Surrogate-model predictions

CaF2 in Fm-3m, No. 225, defect pair of cobalt at an interstitial site and a titanium dopant on a calcium site (Co(i)–Ti(Ca)) by ML-estimated HSE06 hybrid DFT => binding energy (positive if they attract) (Ti_Ca(+1) + Co_i(+1) → Ti_Ca–Co_i(+2)) 0.14 eV
HfO2 in Pca21, B on Hf's site next to Ta on Hf's site by estimated HSE06 hybrid DFT => binding energy (positive if they attract) (B_Hf(-1) + Ta_Hf(0) → B_Hf–Ta_Hf(-1)) 0.3 eV